{"compound": "ML SnSe₂ on a ZrC(100) electrode", "method": "ML-r2SCAN+rVV10 with HSE06 band edges", "remark": "this method failed a lab check", "Schottky barrier to the conduction band [eV]": 0.0}
{"compound": "amorphous In–Ge–S (51 at.% In, 16 at.% Ge and 33 at.% S)", "method": "ML-r2SCAN with HSE06's shift", "remark": "a learned potential made the glass; this method failed a lab check", "predicted Eg (Tauc) [eV]": 0.4}